ML estimates for real and hypothetical materials (not simulated directly)

crystal & symmetry & method & formation energy [eV/atom] \\
\hline
GeSb$_{2}$Se$_{4}$ & R-3m & ML-r2SCAN+rVV10 & -0.23 \\
Al$_{2}$Se$_{3}$S & Fdd2 & ML-r2SCAN+rVV10 & -0.85 \\
MgZr$_{5}$W$_{3}$CN$_{3}$ & Fm-3m & ML-DFT-r2SCAN & -0.93 \\
SrMg12Zn23O36 & Cm & ML-r2SCANh & -2.09 \\
BaCoP$_{2}$O$_{7}$ & P-1 & ML-r2SCAN+U & -2.65 \\
Sr$_{4}$PdAu & C2/c & ML-r2SCAN+rVV10 & -0.47 \\
TlGaSi$_{7}$Te$_{12}$ & P1 & ML-DFT-HSE06 & -0.15 \\
Y$_{2}$AuAl$_{6}$Ge$_{4}$ & R-3m & ML-DFT-r2SCAN & -0.52 \\
La$_{2}$Mg$_{2}$Sb$_{15}$ & R-3m & ML-DFT-r2SCAN & -0.31 \\
NiBi$_{3}$P$_{2}$Se$_{3}$ & P6$_{3}$/m & ML-DFT-r2SCAN & -0.21 \\
Li$_{2}$Ti$_{3}$VO$_{6}$ & Fm-3m & ML-DFT-PBEsol & -2.57 \\
NdGe5Pd2 & Immm & ML-DFT-r2SCAN & -0.39 \\